We used a machine-learned model to estimate what the named method would give for every value below; these are not calculations or measurements. Some random noise has been added.

What does surrogate r2SCAN give for the relaxed film-substrate work of separation of an interface holding 2.8 H atoms per square nanometre between Cu(111) and Mo2N(001) (anti-anatase structure) (remark: not checked against measurements)? 2.3 J/m2.
The predicted work of separation (relaxed separated slabs minus the joined interface, per unit area, with the impurity on its preferred side) for an interface holding 2.6 atoms of N per square nanometre between Bi(0001) and MnP-type NiSi(111) (remark: this method has passed no lab check, and failed one on pairs that react), using surrogate r2SCAN+rVV10, is 0.8 J/m².
Surrogate r2SCAN predicts the relaxed film-substrate work of separation for the TiN(001)-on-ζ-Fe2N-type V2C(110) interface carrying C impurities at 1.1e15 cm⁻² (remark: not checked against measurements) to be 1.1 J/m².
Surrogate r2SCAN | Cd(0001)/baddeleyite-type ZrO2(111) with 0.89 ML of Cl between film and substrate (remark: not checked against measurements) | relaxed interfacial work of separation | 0.2 J/m²
Within the surrogate r2SCAN+rVV10 approximation, the relaxed work of separation for MoSi-ended Mo3Si(001) (A15 structure) covered first with P at a dose of 7.4e14 cm^-2 and then with Cu(111) (remark: this method has passed no lab check, and failed one on pairs that react) takes the value about 2.20 J/m2.
If you need the work of separation (relaxed, with the impurity staying on whichever surface gives the lower energy) for TiN(001) on ζ-Fe2N-type V2C(110) with 2.7e14 B atoms per square centimetre trapped beneath the film (remark: this method has passed no lab check, and failed one on pairs that react), surrogate r2SCAN+rVV10 gives 3.2 J/m2.
Surrogate r2SCAN | the Pd(001)/bixbyite-type Y2O3(110) interface after the addition of 7.6 atoms of O per square nanometre (remark: not checked against measurements) | impurity-modified work of separation | 1.0 J/m2
For the interfacial work of separation (both surfaces relaxed, impurity retained by the one that binds it more strongly) of Co(0001) in contact with orthorhombic perovskite-type LaScO3(100) across an interface containing S at 10.2 atoms per nm² (remark: this method failed a lab check: a work of adhesion's change between two substrates), surrogate r2SCAN+rVV10 yields 0.3 J/m².
Property: film-substrate work of separation (including relaxation, with the impurity remaining on the surface where it is more stable); system: W(110) deposited over 6.2e14 atoms/cm² of F on Ta-ended tungsten carbide-type TaN(0001) (remark: not checked against measurements); surrogate r2SCAN value: 2.1 J/m².
Within surrogate r2SCAN+rVV10, the relaxed work of adhesion for Nb(110) bonded to Mo2C(111) (ζ-Fe2N structure) with 7.1 atoms of Cl per square nanometre in between (remark: this method has passed no lab check, and failed one on pairs that react) comes to 0.9 J/m2.
For reference, the surrogate r2SCAN+rVV10 impurity-modified work of separation for CuAu(101) on TaB(111) (CrB structure) with N at an areal density of 12.9 nm^-2 trapped beneath the film (remark: this method has passed no lab check, and failed one on pairs that react) is 0.8 J/m2.
Checked the surrogate r2SCAN+rVV10 relaxed separation work (lower of the values for leaving the impurity on the film or on the substrate) for a layer of Y(0001) on a substrate of anti-CdI2-type Ta2C(01-11) with Zr at a dose of 7.2e14 cm^-2 sandwiched between them (remark: this method has passed no lab check, and failed one on pairs that react) and got 2.2 J/m².
Turning to the interface between In(101) and NbB(010) (CrB structure) containing 2.6 atoms of O per square nanometre (remark: not checked against measurements), the surrogate r2SCAN film-substrate work of separation (including relaxation, with the impurity remaining on the surface where it is more stable) amounts to 2.03 J/m2.
Turning to TiSi2(111) (C54 structure) covered first with 1.00 ML of O and then with Sb(0001) (remark: this method has passed no lab check, and failed one on pairs that react), the surrogate r2SCAN+rVV10 relaxed separation work (lower of the values for leaving the impurity on the film or on the substrate) amounts to 0.4 J/m².
